According to ML-r2SCAN+rVV10, glassy (Al2O3)0.6(Y2O3)0.22(P2O5)0.18 (remark: a learned potential made the glass) has a mass density ρ_m of 3.5 g/cm3. According to ML-r2SCAN+rVV10, amorphous Ge30Se64Te6 (remark: a learned potential made the glass) has a mass density ρ_m of 4.2 g/cm3.